Approximate values: calculated results with some random noise added.

For a Σ5(310) grain boundary in Cu, second form, with C in hole 2, we find the approximate r2SCAN (VASP, on a learned potential's structure, cutoff ev: 450, mesh ang: 32) segregation energy per defect to be about -0.14 eV.
Within approximate r2SCAN, the segregation energy per defect for a Σ5(310) grain boundary in Mo with O at interstitial site 3, substitutional C at the loose site and substitutional O at the tight site comes to about -2.14 eV.
In approximate LDA (VASP, on a learned potential's structure, mesh ang: 32), the segregation energy per defect associated with a Σ13(134) grain boundary in Mo with vacancies at both the loose site and the tight site is about -2.67 eV.
The segregation energy per defect for a Σ27(115) CSL boundary in cobalt with B substituted for the tightly packed Co atom, according to approximate LDA (VASP), is -1.9 eV.
Q: What is the approximate r2SCAN segregation energy per defect for a Σ3(112) Rh grain boundary co-doped with S and Cl at interstitial positions 1 and 3 respectively? A: -1.20 eV.
Our approximate r2SCAN (VASP, on a learned potential's structure, cutoff ev: 450, grain ang: 13, mesh ang: 32, relaxed ang: 9) estimate of the segregation energy per defect for a Σ19(331) grain boundary in Cu with S for its roomy atom, in a 2-fold cell is -0.50 eV.
For a system consisting of a Σ9(114) GB in W (model 2) with Cl replacing the W atom at the expanded site, the approximate r2SCAN (Ansatz, on a learned potential's structure, grain ang: 15, mesh ang: 32, relaxed ang: 10) segregation energy per defect is about -2.9 eV.
Estimated segregation energy per defect for a Σ27(115) Ir GB with P_i in cavity 1 (approximate r2SCAN): -2.95 eV.
